Estimates for ideal, clean interfaces

compound & method & remark & work of interfacial separation [J/m^2] \\
\hline
Cmc21 MoP2(021) on Fm-3m ThSe(100) & ML-estimated r2SCAN+rVV10 & - & 1.9 \\
tetragonal TiSb₂(101) deposited on monoclinic ZnV₂O₆(10-1) & ML-estimated r2SCAN+rVV10 & this method failed a lab check: work of separation & 1.1 \\